* Cu2B2TeS3 [No. 5]: ML-DFT (r2SCAN) bulk modulus B0 104 GPa
* hafnium thorium aluminum silicide (Hf3Th2Al3Si9) [No. 164]: ML-DFT (r2SCAN) bulk modulus B0 112 GPa
* strontium chromium tin arsenide (SrCrSnAs2) [No. 6]: ML-DFT (PBEsol) bulk modulus B0 54 GPa
* ZrTe2I2 [No. 12]: ML-r2SCAN+rVV10 bulk modulus B0 18.4 GPa
* TaCu3Po4 [No. 215]: ML-r2SCAN+rVV10 bulk modulus B0 34.8 GPa
* Pt3GeO8 [No. 2]: ML-r2SCAN+U bulk modulus B0 161 GPa
* gadolinium copper oxide (GdCu3O3) [No. 167]: ML-DFT (r2SCAN) bulk modulus B0 106 GPa
* VCrAg8Se2Cl12 [No. 105]: ML-r2SCAN+rVV10 bulk modulus B0 34.2 GPa
* manganese molybdenum carbide (MnMo2C) [No. 71]: ML-DFT (r2SCAN) bulk modulus B0 210 GPa
* Na2Cl3F6 [C2/c]: ML-DFT (r2SCAN) bulk modulus B0 18.6 GPa
* gallium sesquitelluride [No. 109]: ML-r2SCAN+rVV10 bulk modulus B0 21.5 GPa
* Mn4CoMoSeO14 [P3m1]: ML-r2SCAN+U bulk modulus B0 105 GPa
* La5O2Pb [No. 140]: ML-DFT (r2SCAN) bulk modulus B0 60 GPa
* B12H10Cl2O2Zn [No. 2]: ML-r2SCAN+rVV10 bulk modulus B0 12.2 GPa
* YCu4Zn8 [I4/mmm]: ML-DFT (r2SCAN) bulk modulus B0 110 GPa
* Zr3Ag4SnSe8 [R-3m]: ML-DFT (r2SCAN) bulk modulus B0 67 GPa
* NbFe2Au7 intermetallic [No. 12]: ML-DFT (r2SCAN) bulk modulus B0 153 GPa
* barium manganese carbide (Ba2MnC2) [No. 12]: ML-DFT (r2SCAN) bulk modulus B0 39.1 GPa
* Zr4Sn2CN [No. 164]: ML-DFT (r2SCAN) bulk modulus B0 141 GPa
* Zr3VPd4Pb4 [P-43m]: ML-DFT (r2SCAN) bulk modulus B0 112 GPa
* SrSbO2Cl [Cmcm]: ML-DFT (r2SCAN) bulk modulus B0 53 GPa
* K8Ba3SrMg4(PO4)8 [P-1]: ML-DFT (r2SCAN) bulk modulus B0 74 GPa
* Ti4InAg6Rh18W2 [P-6m2]: ML-DFT (r2SCAN) bulk modulus B0 207 GPa
* Li2BaMnAs2O8 [P-3]: ML-r2SCAN+U bulk modulus B0 77 GPa